A fitted model's guesses for materials that may not exist

Formula, Theory, Remark, Barrier height for electrons going from the first layer to the second layer [eV]
junction between AlAsSb (Sb content 62.5%) and InAlP (In content 50%) on a (001) Al0.0625Ga0.9375As0.3125Sb0.6875 substrate, ML-HSE06+SOC, this method failed a lab check, -0.38
junction between InGaN (In content 18.75%) and InAlN (In content 6.25%) on a (0001) ZnO substrate, ML-HSE06+SOC, this method failed a lab check, 1.47
junction between Y0.09375Ge0.90625 and Si on a (001) Si0.75Ge0.25 substrate, ML-HSE06+SOC, this method failed a lab check, -0.52
AlSb/In0.6875Ga0.3125As on GaSb(001), ML-HSE06+SOC, this method failed a lab check, -1.38